Formula	Symmetry	System	Functional	Remark	Result
MgMoO₄ (magnesium molybdate)	P2/c, #13	substitutional Li on the Mg site, in the growth limit that most favours this defect	ML-r²SCAN with HSE06 band edges	further charges may be stable	defect formation energy with E_F halfway between the VBM and CBM 0.9 eV
Ba₄Bi₄Se₁₁	Pnnm, #58	Bi vacancy	ML-HSE06	further charges may be stable	acceptor ionization energy (0/1-) 0.5 eV
Ba₂O(O₂)	P6₃/mmc, #194	substitutional F on the O site	ML-DD-RSH-CAM	further charges may be stable	charge-state transition level (1+/0) referenced to the VBM 2.1 eV
Mg₆O₅Te	C2/m, #12	(101̄)-oriented surface, from the bulk band edges	ML-HSE06	-	ionization potential (IP) 4.2 eV
NbMnAlC	P-3m1	(0001) surface	ML-r2SCAN	-	adsorption energy E_ads of S at the r2SCAN level -3.0 eV
La2AlCu4Pd	R-3m	-	ML-r2SCAN	-	predicted band-gap energy 0.0 eV
tetragonal GeO₂(100)/CdSiAs₂(101)	-	-	ML-r²SCAN+rVV10	this method failed a lab check	ideal work of separation 0.4 J/m^2
Ga₅Al₄	I4/mmm, #139	-	ML-r2SCAN	-	incompressibility 76 GPa
NaAcOBr₂	P4/nmm, #129	-	ML-r²SCAN+rVV10	-	modulus of rigidity 16 GPa
Pd2O(SO4)	P1	-	ML-r²SCAN+rVV10	-	predicted band-gap energy 0.2 eV
Sr2Sm3Pd3	P63/mcm	(11-22) surface	ML-r2SCAN	-	workfunction 2.8 eV
Ag₅BiS₄	Immm, #71	(010)-oriented surface, from the bulk band edges	ML-r²SCAN+rVV10	-	ionization potential (IP) 5.1 eV